# A fitted model's guesses for possibly hypothetical materials

ML-r2SCAN predicts that Ba3Al4O9 (space group R3) has a maximum polar-mode LO frequency ωLO of 911 cm⁻¹. ML-r2SCAN gives Mg6ZnIn5 (space group P2/m) an interband ε2 at 5 eV of 1.24. ML-r²SCAN+rVV10 gives Nb₄TiU₂₈Sc₃₅S₁₁ (space group P-31m, no. 162) a B/G ratio of 1.59. ML-r2SCAN predicts that In₅S₅Br (space group Pmn2₁, no. 31) has a vibrational free energy at 1000 K of -441 meV per atom. ML-r2SCAN gives AlGaCaSr (space group Amm2, no. 38) a ρ × λ (best axis) of 13.6 ×10⁻¹⁶ Ω m². ML-r2SCAN predicts that SnInTi₄N₂ (space group P-6m2, no. 187) has an elastic modulus c12 of 84 GPa. ML-r²SCAN with HSE06 band edges gives Al replacing B in Ba₆SrZrB₆O₁₈ (space group R-3, no. 148) (under the most favorable growth conditions for the defect) (remark: further charges may be stable) a formation energy (charge 0, Fermi level at VBM) of 1.04 eV. ML-r²SCAN+rVV10 predicts that SnAlPo (space group R-3m, no. 166) has a hole mass parallel to the c-axis of 0.30 m₀.